Machine-learning estimates, not calculations

## monoclinic HfO2 in P21/c, C_Hf-Ca_Hf complex
surrogate HSE06 results
remark: shallow levels aren't counted
transition level above valence band (-2/-4): 4.68 eV

## ZrO2, +3 state of diffusing Cr interstitials, tetragonal
ML-r2SCAN results
hopping barrier for long-range diffusion: 2.4 eV

## α-Al2O3 in R-3c, H interstitial directly beside an interstitial Be atom
ML-predicted HSE06 results
complex binding energy with E_F at mid-gap: -0.09 eV

## 4H-SiC, Cd on C moving with a neighbouring V_C in the 0 charge state
surrogate r2SCAN results
migration enthalpy: 4.98 eV